| Compound | Method | Remark | E-modulus [GPa] |
|---|---|---|---|
| a-TeO2-Al2O3 (molar ratio 76.5:23.5) | ML-r²SCAN+rVV10 | a learned potential made the glass | 58 |
| Mo64Zr20B16 amorphous alloy | ML-r2SCAN | a learned potential made the glass; the modulus is about 15% above a fully relaxed glass's | 152 |
| a-ZrO2-WO3-Al2O3 (molar ratio 77.7:18.7:3.6) | ML-r²SCAN+rVV10 | a learned potential made the glass | 112 |
| a-Si38H31Mo26Co5 (mass density 2.342 g cm⁻³) | ML-r²SCAN+rVV10 | a learned potential made the glass | 155 |
| amorphous Hf91Ba9 oxide | ML-r²SCAN+rVV10 | a learned potential made the glass | 131 |
| a-Al0.7La0.3O1.35N0.1 | ML-r²SCAN+rVV10 | a learned potential made the glass | 111 |
| Fe82Ta10Sc8 amorphous alloy | ML-r2SCAN | a learned potential made the glass; the modulus is about 15% above a fully relaxed glass's | 130 |
| amorphous Ge77Zn12Ti5Bi6 oxide | ML-r²SCAN+rVV10 | a learned potential made the glass | 50 |
| a-As60Te27Ga13 | ML-r²SCAN+rVV10 | a learned potential made the glass | 28 |
| amorphous Mg66Ga24Zn10 oxide | ML-r²SCAN+rVV10 | a learned potential made the glass | 117 |
| a-SnO2-Al2O3-HfO2 (molar ratio 80.6:7.5:11.8) | ML-r²SCAN+rVV10 | a learned potential made the glass | 137 |
| amorphous N51Zn40Ta9 oxide | ML-r²SCAN+rVV10 | a learned potential made the glass | 56 |
| a-Se61S28Ge11 | ML-r²SCAN+rVV10 | a learned potential made the glass | 11 |
| a-Ge43Zn41S16 | ML-r²SCAN+rVV10 | a learned potential made the glass | 75 |
| a-Si0.72Al0.21Y0.07O1.47N0.26 | ML-r²SCAN+rVV10 | a learned potential made the glass | 101 |
| amorphous Si92Al8 oxynitride with 35% N | ML-r²SCAN+rVV10 | a learned potential made the glass | 132 |